# Approximate values from a learned model

Zn<sub>2</sub>In<sub>4</sub>P<sub>4</sub>SeO (P3m1)
functional: ML-HSE
estimated band gap: 0.9 eV

Mg2PdZn (Cmcm)
functional: ML-r²SCAN
heat of formation: -0.4 eV per atom

Pnma Ca2Si(001) on P63mc ZnO(11-20)
functional: ML-r2SCAN+rVV10 with HSE06 band edges
valence band discontinuity ΔE<sub>v</sub> (positive if higher in Ca<sub>2</sub>Si): 2.6 eV

ReSi contact to AlN (10-10)
functional: ML-r2SCAN with HSE06 band edges
remark: this method failed a lab check
Φ<sub>Bn</sub>: 2.3 eV

Li<sub>2</sub>MgMn<sub>3</sub>O<sub>8</sub> (P4<sub>3</sub>32)
functional: ML-r2SCAN+U
shear modulus μ: 76 GPa

glassy Al<sub>17</sub>Cu<sub>35</sub>Y<sub>24</sub>Zr<sub>24</sub>
functional: ML-r²SCAN
remark: a learned potential made the glass
formation energy per atom (E<sub>form</sub>): -0.2 eV per atom

interface of LaGa<sub>0.25</sub>Sc<sub>0.75</sub>O<sub>3</sub> with CaSnO<sub>3</sub> on AgSbO<sub>3</sub>(001)
functional: an ML model of a dielectric-dependent hybrid+SOC
remark: this method failed a lab check
valence band discontinuity ΔE<sub>v</sub> (positive if higher in LaGa<sub>0.25</sub>Sc<sub>0.75</sub>O<sub>3</sub>): 0.9 eV

MgSc<sub>2</sub>SiP<sub>4</sub> (I-42m)
functional: an ML model of an optimally tuned hybrid with spin-orbit coupling
estimated band gap: 1.5 eV